Estimates, from a fitted model

# ML-estimated modulus of compression [gigapascals]; ML-estimated volume per atom [Å³]
Zn3Se, 55 19.45
Sr2NdWO6, 131 14.50
GaH, 23.9 14.30
Sm4Hf4Al3PO21, 167 12.20
Ba0.03Sr0.97GaH5 (#57), 28.2 12.03
In0.3Ga0.7CuSe2, 63 22.5
Na2GaH2F7, 32.7 11.54
PbAl2Ge2S8, 29.9 23.7
Ti0.7Te0.3, 92 18.96
Li10Cu4O9, 80 9.57
Pd2N, 195 12.21
V0.97Sb1.92As0.08 (I4/mcm), 88 20.1
Pt0.6Pd0.4, 252 14.90
CaCeGeO5, 112 13.70
Sc2SrGa2S7, 52 22.1
Mg0.1Fe2.9O4, 185 10.31